amorphous scandium disilicate/InGaSb2 | ML-r²SCAN with hybrid band edges (remark: a learned potential made the glass; this method failed a lab check) | band offset CBM(Sc2Si2O7) − CBM(InGaSb2) 3.63 eV
triclinic Bi2VMn2HfPO11 (P-1) | ML-r²SCAN+U, without spin-orbit coupling, over all directions | electron band mass 5.1 m_0
Ti3Pt on Ge(110) | ML-r²SCAN with HSE06 band edges (remark: this method failed a lab check) | n-type Schottky barrier 0.50 eV
monoclinic Cu2SiSe3 (Cc) | ML-HSE06 hybrid DFT | estimated electronic band gap 1.44 eV
La2Ru7Al (P-4m2) | ML-r2SCAN meta-GGA | estimated electronic band gap 0.00 eV
monoclinic Ga2Zn3Se6 (C2) | ML-r²SCAN+rVV10 | incompressibility 51.9 GPa
silicon(111) with a scandium dodecaboride overlayer, with interfacial H | ML-r²SCAN with HSE06 band edges (remark: this method failed a lab check) | n-type Schottky barrier 0.40 eV
amorphous 77.3HfO2–16.6Al2O3–6.1La2O3 (mol%) | ML-r²SCAN with HSE06's shift (remark: a learned potential made the glass; this method failed a lab check) | estimated Tauc band gap 5.65 eV
rhombohedral Pb3Sc4 (R-3m) | ML-DFT (PBEsol) | incompressibility 65 GPa
hexagonal ordered TaTe0.25Se1.75 (P63mc) | ML-r²SCAN+rVV10 | estimated electronic band gap 0.00 eV
orthorhombic MoCd7Mg3As18 (I222), As_Cd, defect formation energy minimized over growth conditions | ML-r²SCAN+rVV10 with HSE06 band edges (remark: further charges may be stable) | formation energy ΔEf with the Fermi level at the center of the bandgap 1.11 eV
β-Al0.25Ga1.75O3/β-Al0.75In0.5Ga0.75O3 on β-AlGaO3(−201) | an ML model of a dielectric-dependent hybrid+SOC (remark: this method failed a lab check) | band offset CBM(β-Al0.75In0.5Ga0.75O3) − CBM(β-Al0.25Ga1.75O3) -0.09 eV
rhombohedral CuVCa3(01-12) slab (R3) | ML-r2SCAN meta-GGA | E_surf 0.61 J/m^2
tetragonal Cu6LaSi2(112) slab (P4/mmm) | ML-r2SCAN meta-GGA | E_ads of NH3 (r2SCAN) -1.01 eV
HgTi15N16 (Fmm2) | ML-r2SCAN meta-GGA | rigidity modulus 151 GPa
OsTe2 (Pnnm), Br on Te's site | ML-HSE06 hybrid DFT (remark: further charges may be stable) | (0/−1) level relative to the valence band maximum 0.96 eV